formula	space group	theory	resistivity at 300 K [μΩ cm]
LiMn₃CoN₇	R3̄m	ML-r2SCAN	69
Y₆InNi₂Os₉	P1	ML-r2SCAN	113
Pt₅AgP	P4/mmm	ML-PBEsol+SOC	19.9
ordered Zr₀.₂₅Ti₀.₇₅N	Pm3̄m	ML-r2SCAN	22.0
Y4PtPTe2	P2/m	ML-r2SCAN	74
Cu8Ga	I4/mmm	ML-r2SCAN	3.47
Sc₃TiSbTeS₂	C2/m	ML-PBEsol+SOC	78
Y₃Se₂Te	Immm	ML-PBEsol	39.9
ScHfZnAg₃Al₁₀	P4mm	ML-r2SCAN	14.1
Zn₂Ga₃Ge₅	Pmma	ML-r2SCAN	36.3
SrCuIn₄	Cm	ML-PBEsol	20.9
Fe₂BeB₂	Cmmm	ML-PBEsol	20.0
Mg₂BeSi₉SbAs₂	Pm3̄m	ML-r2SCAN	40.5
NbIr₂Zn	I4/mmm	ML-r2SCAN	13.4
HfB₂ (hafnium diboride)	P6/mmm	ML-r2SCAN	5.2
AlHfOs₂	Fm3̄m	ML-r2SCAN	10.9
BaPdBi	Pnma	ML-r2SCAN	88
Co₃Pb₂Se₂	C222	ML-PBEsol+SOC	105
NbPd₆Zn	P4/mmm	ML-r2SCAN	20.7
V12Fe2Ag3O33	I4/mmm	ML-PBEsol	127
Zr₃VSi₃	Cmcm	ML-r2SCAN	53
WIr₂	Pnma	ML-r2SCAN	18.5
La₃V₂InC₆N	I4/mmm	ML-r2SCAN	68
Sc₃SiB₅	Amm2	ML-PBEsol+SOC	14.2
Nb3Fe8Ni	R3m	ML-r2SCAN	72
Mn₃PtSb₂	P4̄m2	ML-r2SCAN	36.3
Sc₃NbMo₄N₆	P4̄m2	ML-r2SCAN	31.7
Ti₅RhC₂S₃	P3̄m1	ML-r2SCAN	64
ZrMg2	I41/amd	ML-r2SCAN	39.7
Ti₂MoGeN	Cmcm	ML-r2SCAN	45.4
Hf4Sn3Ge2Ir2	Pmn21	ML-PBEsol	55
Hf6ZrN7	R-3	ML-r2SCAN	19.0